Estimates for ideal, clean interfaces

hexagonal NbSi2(0001)/rhombohedral NaBiO3(0001); estimated r2SCAN+rVV10 (remark: this method failed a lab check: work of separation); ideal work of separation 4.47 J/m2
tetragonal Pd4S(110)/CsCl-type NdZn(100); estimated r2SCAN+rVV10; ideal work of separation 3.8 J/m2
tetragonal FeNi(100)/α-Pt2Si(100); estimated r2SCAN+rVV10; ideal work of separation 3.49 J/m2
β-Mo2N(100)/orthorhombic Ag5SbS4(010); estimated r2SCAN+rVV10 (remark: this method failed a lab check: work of separation); ideal work of separation 2.28 J/m2
monoclinic TaAs2(20-1)/tetragonal CuAl2(211); estimated r2SCAN+rVV10; ideal work of separation 1.96 J/m2
rhombohedral Ni3S2(21-31)/bcc W(111); estimated r2SCAN+rVV10; ideal work of separation 3.59 J/m2
bcc Nb(100)/hexagonal BN(0001); estimated r2SCAN+rVV10 (remark: this method failed a lab check: work of separation); ideal work of separation 0.74 J/m2
I41md NbP(001) on I4/mmm Ca4Sb2O(001); estimated r2SCAN+rVV10 (remark: this method failed a lab check: work of separation); ideal work of separation 1.88 J/m2
trigonal TiSe2(0001)/cubic MgS(100); estimated r2SCAN+rVV10 (remark: this method failed a lab check: work of separation); ideal work of separation 0.3 J/m2
cubic SnF3(100)/cubic InP(100); estimated r2SCAN+rVV10; ideal work of separation 0.68 J/m2
Zr(0001) on Bi2O3(010) (bismite structure); estimated r2SCAN+rVV10 (remark: this method failed a lab check: a work of adhesion's change between two substrates); ideal work of separation 3.55 J/m2
tetragonal MnPd(001)/tetragonal CuInSe2(101); estimated r2SCAN+rVV10 (remark: this method failed a lab check: work of separation); ideal work of separation 1.97 J/m2